According to ML-r²SCAN+rVV10 with HSE06 band edges, tetragonal Sr<sub>3</sub>Ti<sub>2</sub>O<sub>7</sub>(001) with a W(100) (Im-3m) overlayer (remark: this method failed a lab check) has an E<sub>F</sub> − E<sub>v</sub> at the interface of 3.54 eV.
At the ML-r²SCAN+rVV10 with HSE06 band edges level, tetragonal Ba<sub>3</sub>TiS<sub>5</sub>(001) with an orthorhombic Nb<sub>2</sub>C(100) overlayer (remark: this method failed a lab check) shows an E<sub>F</sub> − E<sub>v</sub> at the interface of 1.86 eV.
At the ML-r²SCAN+rVV10 with HSE06 band edges level, cubic Cs<sub>2</sub>SnCl<sub>6</sub>(111) with a hexagonal Ti(0001) overlayer (remark: this method failed a lab check) shows an E<sub>F</sub> − E<sub>v</sub> at the interface of 4.07 eV.
At the ML-r²SCAN+rVV10 with HSE06 band edges level, Pm-3m ZrRu(100) on F-43m CdTe(110) (remark: this method failed a lab check) shows an E<sub>F</sub> − E<sub>v</sub> at the interface of 1.21 eV.
According to ML-r²SCAN+rVV10 with HSE06 band edges, orthorhombic FeAs<sub>2</sub>(101) with a cubic Fe(111) overlayer (remark: this method failed a lab check) has an E<sub>F</sub> − E<sub>v</sub> at the interface of 0.66 eV.
According to ML-r²SCAN+rVV10 with HSE06 band edges, monoclinic ZnAs<sub>2</sub>(100) with a cubic Al(100) overlayer (remark: this method failed a lab check) has an E<sub>F</sub> − E<sub>v</sub> at the interface of 0.36 eV.
At the ML-r²SCAN+rVV10 with HSE06 band edges level, tetragonal Ba<sub>2</sub>PbO<sub>4</sub>(101) with an orthorhombic Cu<sub>2</sub>SnTe<sub>3</sub>(010) overlayer, fit 2 (remark: this method failed a lab check) shows an E<sub>F</sub> − E<sub>v</sub> at the interface of 2.18 eV.
At the ML-r²SCAN+rVV10 with HSE06 band edges level, trigonal CdAs<sub>2</sub>O<sub>6</sub>(10-11) with a rhombohedral Y<sub>2</sub>C(0001) overlayer, fit 3 (remark: this method failed a lab check) shows an E<sub>F</sub> − E<sub>v</sub> at the interface of 4.25 eV.
According to ML-r²SCAN+rVV10 with HSE06 band edges, tetragonal SmSF(001) with a cubic RhSi(100) overlayer (remark: this method failed a lab check; 4f levels left out) has an E<sub>F</sub> − E<sub>v</sub> at the interface of 2.20 eV.
At the ML-r²SCAN+rVV10 with HSE06 band edges level, Im-3m W(110) on Fd-3m MgAl2O4(111) (remark: this method failed a lab check) shows an E<sub>F</sub> − E<sub>v</sub> at the interface of 4.52 eV.
According to ML-r²SCAN+rVV10 with HSE06 band edges, cubic BeSe(110) with a cubic LaRh<sub>2</sub>(110) overlayer (remark: this method failed a lab check) has an E<sub>F</sub> − E<sub>v</sub> at the interface of 1.69 eV.
According to ML-r²SCAN+rVV10 with HSE06 band edges, tetragonal K<sub>2</sub>MgH<sub>4</sub>(001) with a hexagonal NbN(10-10) overlayer (remark: this method failed a lab check) has an E<sub>F</sub> − E<sub>v</sub> at the interface of 0.48 eV.
At the ML-r²SCAN+rVV10 with HSE06 band edges level, orthorhombic BaCu<sub>2</sub>Se<sub>2</sub>(100) with a tetragonal IrO<sub>2</sub>(100) overlayer, fit 2 (remark: this method failed a lab check) shows an E<sub>F</sub> − E<sub>v</sub> at the interface of 0.51 eV.
According to ML-r²SCAN+rVV10 with HSE06 band edges, P-3m1 ZrTe2(0001) on F-43m SiGe(110) (remark: this method failed a lab check) has an E<sub>F</sub> − E<sub>v</sub> at the interface of 0.22 eV.
According to ML-r²SCAN+rVV10 with HSE06 band edges, Fd-3m NdPt2(111) on I-42d SiO2(101), fit 2 (remark: this method failed a lab check; 4f levels left out) has an E<sub>F</sub> − E<sub>v</sub> at the interface of 5.25 eV.
According to ML-r²SCAN+rVV10 with HSE06 band edges, hexagonal AlN(11-20) with a hexagonal Ti<sub>2</sub>InN(0001) overlayer (remark: this method failed a lab check) has an E<sub>F</sub> − E<sub>v</sub> at the interface of 3.55 eV.
At the ML-r²SCAN+rVV10 with HSE06 band edges level, rhombohedral YOF(0001) with a rhombohedral PtCoO<sub>2</sub>(0001) overlayer (remark: this method failed a lab check) shows an E<sub>F</sub> − E<sub>v</sub> at the interface of 3.55 eV.
At the ML-r²SCAN+rVV10 with HSE06 band edges level, Fm-3m Au(110) on F-43m InAs(110) (remark: this method failed a lab check) shows an E<sub>F</sub> − E<sub>v</sub> at the interface of 0.49 eV.
At the ML-r²SCAN+rVV10 with HSE06 band edges level, orthorhombic Ag<sub>3</sub>PS<sub>4</sub>(110) with an orthorhombic TaNi<sub>3</sub>(001) overlayer (remark: this method failed a lab check) shows an E<sub>F</sub> − E<sub>v</sub> at the interface of 1.08 eV.
According to ML-r²SCAN+rVV10 with HSE06 band edges, cubic GaP(100) with a cubic YAg(100) overlayer (remark: this method failed a lab check) has an E<sub>F</sub> − E<sub>v</sub> at the interface of 0.94 eV.
At the ML-r²SCAN+rVV10 with HSE06 band edges level, Fm-3m NbC(100) on Pmc21 ScAlN2(010) [wurtzite (10-10)] (remark: this method failed a lab check) shows an E<sub>F</sub> − E<sub>v</sub> at the interface of 2.16 eV.
At the ML-r²SCAN+rVV10 with HSE06 band edges level, tetragonal CdZnTe<sub>2</sub>(100) [zincblende (110)] with a tetragonal Ta<sub>2</sub>B(101) overlayer (remark: this method failed a lab check) shows an E<sub>F</sub> − E<sub>v</sub> at the interface of 0.99 eV.
At the ML-r²SCAN+rVV10 with HSE06 band edges level, hexagonal MgTe(11-20) with a cubic Rh(110) overlayer (remark: this method failed a lab check) shows an E<sub>F</sub> − E<sub>v</sub> at the interface of 1.59 eV.
According to ML-r²SCAN+rVV10 with HSE06 band edges, tetragonal HfSiO<sub>4</sub>(101) with a hexagonal NbB<sub>2</sub>(10-11) overlayer (remark: this method failed a lab check) has an E<sub>F</sub> − E<sub>v</sub> at the interface of 3.68 eV.